Provenance: each value below was estimated by a machine-learned model emulating the named method, and none was calculated or measured. Some random noise has been added.

For the minimum segregation energy (interface minus semiconductor interior, at the most favourable site) of the Be_Si substitutional defect in the interfacial region of ZrGe/Si(111) (remark: an idealized interface), ML-estimated r2SCAN yields -2.5 eV.
Question: For a single B3ZnV defect in germanium (remark: all defects neutral), what is the total cluster binding energy in ML-estimated HSE06? Answer: 1.16 eV.
The segregation energy (negative when the best interface site is more stable than a site inside the semiconductor) for the V3Si/SiGe(001) interface with In on the Si sublattice (remark: an idealized interface), according to ML-estimated r2SCAN, is about -0.66 eV.
Next is the amorphous La2O3/Si(001) heterointerface hosting a single vanadium interstitial (remark: an idealized interface; a learned potential made the glass), where ML-estimated r2SCAN puts the interface segregation energy (lowest-energy interface site minus semiconductor bulk site) at about 0.19 eV.
In ML-estimated HSE06, the sequential binding energy (energy with which the preformed neutral cluster holds one further neutral interstitial) associated with the complex formed when an interstitial Pd atom joins the dopant-decorated vacancy Ge3V in silicon is 3.74 eV.
For the Pt_i defect at the interface of Ge(110) with an overlayer of Re (hcp) (remark: an idealized interface), ML-estimated r2SCAN gives the interfacial dopant segregation energy as about -2.42 eV.
System: F at an interstitial site located at the Si(001)/Cr3Si boundary (remark: an idealized interface); functional: ML-estimated r2SCAN; bulk-to-interface segregation energy: about -1.0 eV.
For the pairing energy (isolated neutral defects minus neutral pair, positive if bound) for the nearest-neighbour configuration of Be occupying one Al site and In on the Al sublattice in Al2O3 (C2/m), the ML-estimated HSE06 value is about 0.82 eV.
If ML-estimated r2SCAN is used for Te on a host lattice site in the interfacial region of amorphous CaO/Si(001) (remark: an idealized interface; a learned potential made the glass), the resulting segregation energy (dopant energy at the best interface site minus that inside the semiconductor) is -0.5 eV.
Method: ML-estimated r2SCAN+rVV10; property: relaxed separation energy per unit area; structure: the K(110)/wurtzite-type GaN(10-10) interface after the addition of C at an areal density of 3.9 nm^-2 (remark: this method failed its lab check); value: 0.9 J/m2.
Note that the ML-estimated HSE06 neutral-pair binding energy (positive when the pair is more stable than its separate neutral parts) for the nearest-neighbour pair of substitutional Br on the S site and Sb substituting for S in bulk 2H-MoS2 is 0.96 eV.
[ML-estimated HSE06] The binding energy (neutral pair relative to its separate neutral parts, positive if bound) for the product of a single N interstitial falling into the O vacancy in zircon, ZrSiO4 is about 7.1 eV.
In the ML-estimated HSE06 description of a single Zr interstitial as a nearest neighbour of Sb substituting for Ge in SiGe (F-43m), the neutral-pair binding energy (positive when the pair is more stable than its separate neutral parts) is 0.5 eV.
The ML-estimated r2SCAN number for the dopant segregation energy (best interface site relative to the semiconductor interior, negative if the interface is preferred) of interstitial W at the ZrSi/Ge(001) interface (remark: an idealized interface) is -4.4 eV.
Entry for the first-neighbour pair formed by one Cl atom in an interstitial position and the Se monovacancy in bulk 2H-WSe2: ML-estimated HSE06 binding energy (cost of moving the two defects far apart, all species neutral) = 3.94 eV.
Within the ML-estimated r2SCAN approximation, the bulk-to-interface segregation energy for one N atom in an interstitial position located at the Si(111)/Zr boundary (remark: an idealized interface) takes the value -3.0 eV.
